Calculated results with some random noise added

Crystal; Space group; System; Functional; Result
4H-SiC; -; nearest-neighbor pair of Ga at a Si site and Be on the Si site; approximate HSE06; transition level above valence band (-1/-2) 0.94 eV
Hf0.5Zr0.5O2 in hafnia's polar orthorhombic form, with Hf and Zr in alternate (001) planes; -; Ta substituting for Hf; approximate HSE06; position of the 0/-1 level above the VBM 5.11 eV
alpha-Al2O3; R-3c; Zn occupying one Al site immediately neighbouring Ga at a site normally held by Al; approximate HSE06; fixed-charge binding energy for Ga_Al(0) + Zn_Al(0) → Ga_Al–Zn_Al(0) 0.24 eV
m-HfO2; -; C on O's site next to Zr on Hf's site; approximate HSE06; binding energy when E_F lies at mid-gap 0.08 eV